Estimated by a model fitted to DFT

{"compound": "monoclinic HfO2", "space_group": "P2_1/c, no. 14", "system": "pair made of an I-for-O substitution and a vanadium interstitial defect", "method": "surrogate HSE06", "binding energy of the complex (> 0 is attractive) for (I_O-vanadium_i)[4+] formed from I_O[+] + vanadium_i[3+] [eV]": -0.37}